ML-HSE06 gives Br3 Dy2 I3 (P-3) (remark: 4f levels left out) a predicted band gap of 3.94 eV.

an ML model of an optimally tuned hybrid with spin-orbit coupling gives As7 Ga8 Sb1 (F-43m) a predicted band gap of 0.80 eV.

ML-HSE06 predicts that Co3 Mg1 N8 Ti2 V2 (P321) has a predicted band gap of 0.12 eV.

ML-DD-RSH-CAM predicts that Dy2 O7 Zr2 (Fd-3m) (remark: 4f levels left out) has a predicted band gap of 5.75 eV.

ML-HSE06 predicts that Ba1 O12 Pa2 Ra3 Sr2 (C2/m) has a predicted band gap of 3.75 eV.

ML-DD-RSH-CAM with spin-orbit coupling gives Al15 Mg4 N35 Si13 (P3m1) a predicted band gap of 4.73 eV.

ML-HSE06 gives Rb3SnF3S2 (I4cm) a predicted band gap of 3.35 eV.

ML-HSE06 gives C6 Co1 Hf1 N6 (P63/mmc) a predicted band gap of 2.69 eV.

ML-HSE06+D3 predicts that B1 Ni1 Sb3 Sr1 (P6/mmm) has a predicted band gap of 0.00 eV.

ML-HSE06 gives As2 Mg2 Pb1 (Pnma) a predicted band gap of 0.91 eV.

ML-HSE06 predicts that C6H10CoN2O8 (C2/c) has a predicted band gap of 3.98 eV.

an ML model of an optimally tuned hybrid with spin-orbit coupling gives CaMgSn2O6 (P-62m) a predicted band gap of 5.08 eV.

ML-DD-RSH-CAM gives Sr2Si (Fm-3m) a predicted band gap of 0.88 eV.

ML-HSE06 predicts that Rb6I5Cl (C2/m) has a predicted band gap of 4.96 eV.

ML-HSE06 predicts that CaAgTeBr (R-3m) has a predicted band gap of 2.64 eV.

ML-HSE06 gives Ba1 Mg1 O6 Os1 (P312) a predicted band gap of 2.28 eV.

ML-HSE06 predicts that Bi1 Cs1 S1 Te1 (R3m) has a predicted band gap of 1.72 eV.

ML-HSE06 gives Au1 P3 Pt7 Sr2 (I-4m2) a predicted band gap of 0.00 eV.

ML-HSE06 predicts that Ge7H11CuI2N2 (C2/m) has a predicted band gap of 2.08 eV.

ML-HSE06 gives CsInSb4 (Fdd2) a predicted band gap of 0.94 eV.

ML-HSE06 predicts that Mg1 Se1 Sn1 (Cmcm) has a predicted band gap of 0.00 eV.

ML-GW (G0W0@r2SCAN) gives In3SbO7 (P-1) a predicted band gap of 3.03 eV.

ML-HSE06 gives F4 K4 Mg1 O1 (Cc) a predicted band gap of 3.59 eV.

ML-G0W0 with spin-orbit coupling gives As8 Cs3 Na6 P3 Th6 (C2/m) a predicted band gap of 1.43 eV.

ML-HSE06 gives Te4 Ti1 W2 (P-1) a predicted band gap of 0.46 eV.

ML-HSE06 predicts that Be2 Ge3 La6 O18 Zn1 (Fdd2) has a predicted band gap of 5.60 eV.

ML-PBE0 predicts that Ba4 O16 Th3 Zr3 (C2/m) has a predicted band gap of 5.91 eV.

ML-HSE06 gives Ag1 Ge3 Te4 (P21/c) a predicted band gap of 0.00 eV.

ML-HSE06 predicts that Ge2 Lu2 O18 Sn1 W3 (R-3c) has a predicted band gap of 5.15 eV.

ML-DD-r2SCANH with spin-orbit coupling predicts that S5 Ta1 V1 (Pnma) has a predicted band gap of 0.91 eV.

ML-HSE06 gives Ac1 K3 La2 Se6 (C2/m) a predicted band gap of 3.13 eV.

ML-HSE06 predicts that RaY2O4 (P21) has a predicted band gap of 4.72 eV.